| compound | symmetry | theory | remark | highest phonon wavenumber at q = 0 (without LO–TO splitting) [cm⁻¹] |
|---|---|---|---|---|
| Mo₂NiCo₃Yb₂O₁₅ | Immm | ML-r2SCAN+U+rVV10 | without LO-TO splitting | 845 |